La10Cu3Ag8Au in P3m1 by ML-r2SCAN → interband ε2 (3 eV) 7.1
tetragonal InPdCaHf in I-4m2 by ML-r2SCAN → resistivity times mean free path along best axis 15 ×10⁻¹⁶ Ω m²
trigonal Bi<sub>2</sub>Mn<sub>2</sub>CaNiH<sub>2</sub> in P3m1 by ML-HSE06 → largest atomic moment 4 μB
orthorhombic ReMgSr<sub>3</sub>Te<sub>6</sub>O<sub>21</sub> in Pma2 by ML-r2SCAN → Debye temperature 348 K